According to ML-HSE06 with spin–orbit coupling, the InP$_{0.875}$As$_{0.125}$/Ga$_{0.5}$In$_{0.5}$As interface, pseudomorphic on GaAs(110) (remark: this method failed a lab check) has a hole barrier from the first layer into the second of -0.35 eV.
At the ML-r2SCAN+rVV10 level, monolayer α-In$_{2}$Se$_{3}$ (octahedral In down) contacted by Ag (110) shows a unrelaxed work of separation of 0.91 J/m².
At the ML-r2SCAN level, intermetallic Co$_{2}$Rh$_{5}$Pt$_{5}$ (space group C2/m) shows a bulk modulus of 253 GPa.
At the ML-r2SCAN level, a neutral vacancy on the O sublattice ($\mathrm{V_{O}}$) in ZnPa$_{2}$O$_{6}$ (zinc protactinium oxide) (space group P-31m) (O-rich) shows a formation energy of 5.37 eV.
At the ML-r2SCAN+rVV10 with HSE06 band edges level, Pm-3m Sc3InN(111) on R-3 ZnGeO3(0001) (remark: this method failed a lab check) shows an electron barrier of 0.02 eV.
According to ML-r2SCAN+rVV10, non-crystalline P$_{16.2}$Sn$_{14.4}$O$_{69.4}$ (remark: a learned potential made the glass) has a formation energy of -2.06 eV/atom.
At the ML-r2SCAN level, non-crystalline LaTe (atomic ratio La:Te = 27:73) (remark: a learned potential made the glass) shows a static dielectric constant of 27.3.
At the ML-r2SCAN+rVV10 level, non-crystalline AsTeSe (atomic ratio As:Te:Se = 44:18:38) (remark: a learned potential made the glass) shows a Young's modulus of 16.7 GPa.
At the ML-r2SCAN+rVV10 level, Hf1 I6 O4 Sr5(001) surface (space group C2/c) shows a surface energy of 0.19 J/m2.
According to ML-r2SCAN+rVV10, Mg2 S6 Sb1 Sc1 Ti1 (space group P4/mmm) has a formation energy of -1.44 eV/atom.
At the ML-r2SCAN level, Au2 Ge1 La3 N4 (space group Amm2) shows a formation energy of -1.03 eV/atom.
At the ML-r2SCAN+rVV10 level, Ba$_{2}$MgInSb$_{4}$ (barium magnesium indium antimonide) (space group I-4m2) shows a formation energy of -0.80 eV/atom.
At the ML-r2SCAN+rVV10 level, K$_{3}$NaU$_{3}$S$_{8}$ (potassium sodium uranium sulfide) (space group R-3m) shows an electron effective mass of 4.9 m_e.
At the ML-r2SCAN+rVV10 level, non-crystalline Zn$_{32}$Al$_{9.3}$Ga$_{5.1}$O$_{53.6}$ (remark: a learned potential made the glass) shows a Young's modulus of 97 GPa.
At the ML-r2SCAN and r2SCAN+rVV10 level, CsHg2Br5 (space group P21/m) shows a static dielectric constant of 13.4.
At the ML-r2SCAN+rVV10 with HSE06 band edges level, a Cr interstitial ($\mathrm{Cr_{i}}$) in Cr1 O3 Sb1 (space group P2$_{1}$/c) (remark: further charges may be stable) shows a transition level above valence band (0/-1) of 2.37 eV.
At the ML-r2SCAN level, MnCoCuTe6Pd (space group Pmm2) shows a plasma frequency of 3.02 eV.
According to ML-r2SCAN with HSE06 band edges, interstitial Cu ($\mathrm{Cu_{i}}$) in BaSr$_{4}$Au$_{2}$O$_{8}$ (barium strontium gold oxide) (space group I4/mmm) (under the most favorable growth conditions for the defect) (remark: further charges may be stable) has a formation energy with Fermi level in mid gap of 2.37 eV.
At the ML-r2SCAN level, the (110) surface of Pd3Cu2Au2 (space group C2/m) shows a surface energy of 1.47 J/m2.
At the ML-r2SCAN+rVV10 with HSE06 band edges level, Pt (111) on top of ZnTiO$_{3}$ (10−14) shows an electron barrier of 2.04 eV.
According to ML-r2SCAN, Y$_{6}$Zn$_{2}$Sb (yttrium zinc antimonide) (space group Immm) has a plasma frequency of 1.43 eV.
At the ML-r2SCAN+rVV10 with HSE06 band edges level, Zn on the Cu site ($\mathrm{Zn_{Cu}}$) in Ba1 Cu2 Ge1 Se4 (space group P3$_{1}$21) (under the most favorable growth conditions for the defect) (remark: further charges may be stable) shows a formation energy with Fermi level in mid gap of 0.63 eV.
According to ML-r2SCAN+rVV10, InS$_{2}$ (indium sulfide) (space group Pa-3) has a bulk modulus of 73 GPa.
At the ML-HSE06 level, BaIn2Se4 (space group P21/c) shows an electronic permittivity of 5.94.